Learned estimates of DFT results for materials that may not exist.

Formula & Space group & System & Method & Remark & Result \\
\hline
monolayer GeSe on Cr(100) & - & - & ML-r2SCAN+rVV10 & - & unrelaxed work of separation W_sep 5.19 J/m^2 \\
AgAs15(001) slab & P-1, no. 2 & - & ML-r2SCAN+rVV10 & - & surface energy σ 0.21 J/m^2 \\
Cu8Si6Ni11Pd16 & P2221 & - & ML-r2SCAN & - & incompressibility 192 GPa \\
glassy Hf0.41Lu0.4Si0.1La0.09O1.76 & - & - & ML-r2SCAN+rVV10 & a learned potential made the glass & formation energy E_f -3.69 eV atom⁻¹ \\
AlCu(021) slab & Cm, no. 8 & - & ML-BEEF-vdW, on RPBE's structures & - & O adsorption energy (BEEF-vdW) -1.54 eV \\
crystalline Ti3HfN4 in contact with amorphous ZrO2, with 7 interfacial O atoms per nm² & - & - & ML-r2SCAN & a learned potential made the glass; this method failed a lab check & effective work function (EWF) 4.95 eV \\
BiF3 (bismuth fluoride) & P-1, no. 2 & - & ML-HSE06+D3 & - & predicted energy gap 6.30 eV \\
normal spinel nickel aluminum oxide & - & O diffusion via vacancies, ion charge: -2, path: the easiest & ML-r2SCAN on a learned potential's paths & - & E_m 0.97 eV \\
BaP2 & P21/m & - & ML-r2SCAN+rVV10 & - & E_f -0.97 eV atom⁻¹ \\
Co(0001) deposited on SnO2(101) (rutile structure) & - & - & ML-r2SCAN+rVV10 with HSE06 band edges & - & barrier height Φ_Bn -0.05 eV \\
Pnma CaH2(011) on Im-3 CoSb3(110) & - & - & ML-r2SCAN+rVV10 & this method failed a lab check & interfacial work of separation 1.14 J/m^2 \\
YAl3N4 & Cm, no. 8 & vanadium incorporated on the Y sublattice & ML-DD-RSH-CAM & further charges may be stable & (0/-) level relative to the valence band maximum 3.40 eV \\
MnTiRuSe4 & P4122 & - & ML-r2SCAN+U & - & G-modulus 30.8 GPa \\
Ca4Zn3CuO8 & C2, no. 5 & temperature: 300 & ML-r2SCAN & - & lattice contribution to the thermal conductivity at 300 K (directional average, single isotope per element, r2SCAN + BTE) 3.09 W m⁻¹ K⁻¹ \\
In0.3125Al0.6875As/MgSe0.9375Te0.0625 on InP(001) & - & - & ML-HSE06 + spin-orbit coupling & this method failed a lab check & barrier height for electrons going from In0.3125Al0.6875As to MgSe0.9375Te0.0625 0.11 eV \\
AgZn3InS5 & P1, no. 1 & Li_Zn center, defect formation energy minimized over growth conditions & ML-r2SCAN with HSE06 band edges & further charges may be stable & formation energy with the Fermi level at midgap 0.04 eV \\
CaIn2O4 (calcium indium oxide) & Fd-3m, no. 227 & - & ML-r2SCAN & - & electronic contribution to the dielectric constant 3.67 \\
BaCuSeF(101) slab & P4/nmm, no. 129 & - & ML-r2SCAN+rVV10 & - & surface energy σ 0.64 J/m^2 \\
VSi2 (vanadium disilicide) & P6_222, no. 180 & Si hopping between interstitial positions, path: the easiest & ML-r2SCAN on a learned potential's paths & - & E_m 0.62 eV \\
La2Cu2O5 & Pna2_1, no. 33 & - & ML-r2SCAN+U & - & average electron effective mass 8.8 m₀ \\
SrVO2(SeO3)F & Pbca, no. 61 & Cr_V center & ML-DD-RSH-CAM & further charges may be stable & (+/0) level relative to the valence band maximum 1.73 eV \\
Sb2O2ICl & P4mm, no. 99 & - & ML-r2SCAN+rVV10 & - & effective mass of holes 0.76 m₀ \\
CsK3U4Te8 & P4/mbm, no. 127 & - & ML-HSE06 & - & predicted energy gap 0.46 eV \\
ordered Mg0.5Cd0.5Te & R3m, no. 160 & Li_Mg center & ML-HSE06 & further charges may be stable & (0/-) level relative to the valence band maximum 0.16 eV \\